Surrogate-model predictions

P63/mmc NiSb(10-11) on Fm-3m CrN(100) / estimated r2SCAN+rVV10 (remark: this method failed a lab check: work of separation) / work of separation 2.06 J/m²
Ru5Si3(010) (Pbam) grown on Ba2NF(10-14) (R-3m) / estimated r2SCAN+rVV10 (remark: this method failed a lab check: work of separation) / work of separation 2.21 J/m²
RuAl(110) on Zr-ended SrZrO3(101) (orthorhombic perovskite structure) / estimated r2SCAN+rVV10 (remark: this method failed a lab check: a work of adhesion's change between two substrates) / work of separation 1.53 J/m²
CaZn2P2(10-11) (P-3m1) grown on KMgF3(100) (Pm-3m) / estimated r2SCAN+rVV10 / work of separation 0.67 J/m²